# Learned estimates of DFT results for real and hypothetical materials

Q: What does ML-HSE give for C9H9Br3 (space group P-1)?
A: The estimated band-gap energy is 4.49 eV.

Task: estimate the ML-r²SCAN result for NiO5Sm2Sr (space group Pnma).
Answer: effective hole mass 2.91 m₀

Q: What does ML-r²SCAN with HSE06 band edges give for the barium self-interstitial in BaCu2F8Pb (space group I422) (in the growth that favours it most) (remark: further charges may be stable)?
A: The energy of defect formation with the Fermi level at the gap centre is 2.98 eV.

Task: estimate the ML-r²SCAN result for the crystalline NbMnC2–a-HfO2 interface, with 7 interfacial O atoms per nm² (remark: a learned potential made the glass).
Answer: work of adhesion W_ad for rigid separation 2.71 J m-2

Task: estimate the ML-r²SCAN result for the Tl impurity in Pt at T = 500 K.
Answer: free energy of grain boundary segregation -0.47 eV

Q: What does ML-r²SCAN with HSE06 band edges give for the TiRe–InAlP2(110) interface (remark: this method failed a lab check)?
A: The Schottky barrier to the conduction band is 0.94 eV.

Q: What does ML-r²SCAN+rVV10 give for Mg4Pd2Se7Zn (space group Pnma) (remark: without LO-TO splitting)?
A: The highest optical phonon frequency at Γ is 314 cm-1.

Task: estimate the ML-r²SCAN+rVV10 result for melt-quenched amorphous PO2.21N0.19 (remark: a learned potential made the glass).
Answer: ΔE_form -2.16 eV/atom

Task: estimate the ML-r²SCAN result for a C4Cs2GeN4(001) slab (space group I4/mcm).
Answer: ionization potential (IP) 5.06 eV

Q: What does ML-r²SCAN give for the CuSc–a-SiO2 interface (remark: a learned potential made the glass; this method failed a lab check)?
A: The eWF is 3.36 eV.

Q: What does ML-r²SCAN+rVV10 give for AgMg(110) on Na2O(111) (antifluorite structure) (remark: this method failed a lab check)?
A: The work of separation is 0.41 J m-2.

Task: estimate the ML-r²SCAN+rVV10 result for melt-quenched amorphous Sb62Se38 (remark: a learned potential made the glass).
Answer: Young's modulus 25.6 GPa